# Learned estimates of DFT results for possibly hypothetical materials (not simulated directly)

Task: estimate the ML-r2SCAN+rVV10 result for a MgO2H2(0001) [P-3m1]/SrBi2Ta2O9(100) [Cmc21] stack (remark: this method failed a lab check).
Answer: interfacial work of separation 0.44 J/m2

Q: What does ML-r2SCAN+rVV10 with HSE06 band edges give for a V(110)/LiGaO2(010) stack?
A: The n-SBH is 0.81 eV.

Q: What does ML-GW (G₀W₀@r2SCAN) give for MgB2O4 in Cmce?
A: The estimated band gap Eg is 9.61 eV.

Task: estimate the ML-r2SCAN+U result for the (110) face of CrTiTaO6 in P42nm (from the bulk band edges).
Answer: valence band maximum below the vacuum level 7.28 eV

Task: estimate the ML-r2SCAN result for Te-Ta-O glass (cation ratio Te:Ta = 62:38) (remark: a learned potential made the glass).
Answer: DC dielectric constant 22.2

Q: What does ML-r2SCAN+rVV10 give for the (110) surface of TlGaS2 in I4/mcm?
A: The valence band maximum below the vacuum level is 4.86 eV.

Q: What does ML-r2SCAN give for the (11-20) face of Ta8Rh in R-3?
A: The vacuum work function is 4.14 eV.

Task: estimate the ML-r2SCAN result for Ta-Ba-O glass (cation ratio Ta:Ba = 69:31) (remark: a learned potential made the glass).
Answer: DC dielectric constant 15.6

Task: estimate the ML-r2SCAN result for Mn2AlZn4SnRu12 in Cmmm.
Answer: ωp 3.08 eV

Task: estimate the ML-r2SCAN result for V3Pt on top of ZnO(10-10).
Answer: interface energy per unit area 0.99 J/m2

Q: What does ML-r2SCAN+rVV10 and HSE06 give for Rb2CoS2 in Ibam?
A: The low-frequency dielectric constant is 6.9.

Q: What does ML-r2SCAN+rVV10 give for K2LiLuCl6 in P21/c?
A: The shear modulus μ is 12.7 GPa.

Q: What does ML-r2SCAN+rVV10 give for HfMo2O8 in R-3m?
A: The electron effective mass m* is 1.05 m₀.

Q: What does ML-r2SCAN give for Mg2CoN2 in I4/mmm (for T = 300 K)?
A: The isotopically pure lattice thermal conductivity is 23.0 W m⁻¹ K⁻¹.

Task: estimate the ML-HSE06+SOC result for the Al0.0625Ga0.9375N/In0.375Ga0.625N interface grown on AlN(0001) (remark: this method failed a lab check).
Answer: valence band offset (first layer relative to the second layer) -0.54 eV

Q: What does ML-r2SCAN+rVV10 give for LuIr2CdBi2 in I-42d?
A: The shear modulus μ is 35.0 GPa.

Task: estimate the ML-HSE06 on a learned potential's paths result for beryllium diffusion via vacancies in BeP4 in P21/c (ion charge: 2, path: the easiest).
Answer: migration energy ΔEm 2.21 eV

Task: estimate the ML-r2SCAN result for La23.3Hf16.2O47.2N13.3 glass (remark: a learned potential made the glass).
Answer: DC dielectric constant 24.4

Task: estimate the ML-r2SCAN, quasi-harmonic to first order result for CaRh2Ge in Pmmn.
Answer: αV/3 at 300 K (r2SCAN) 11.4 ×10⁻⁶ K⁻¹

Task: estimate the ML-r2SCAN result for K4ZnF6 in R-3c.
Answer: mh* 25.6 m₀

Task: estimate the ML-r2SCAN result for ScGa2 on top of Si(001), with S segregation.
Answer: interface energy per unit area 0.50 J/m2

Task: estimate the ML-r2SCAN result for an amorphous SiO2/HfO2 stack with an oxide layer whose cations are 50% molybdenum and 50% zirconium (remark: a learned potential made the glass; this method failed a lab check; the HfO2 is largely crystalline).
Answer: threshold voltage shift -0.177 V

Q: What does ML-r2SCAN+rVV10 with HSE06 band edges give for RuAl(110) on CaO(110) (rock salt structure)?
A: The n-SBH is 1.98 eV.

Q: What does ML-r2SCAN+rVV10 give for ZrP2Se6 in P42/m?
A: The electron effective mass m* is 0.84 m₀.